Machine-learning estimates, not calculations

Formula & Case & Theory & Migration barrier [eV] \\
\hline
3C-silicon carbide & interstitial vanadium diffusion, +1 charge state & ML-HSE06 hybrid DFT & 2.41 \\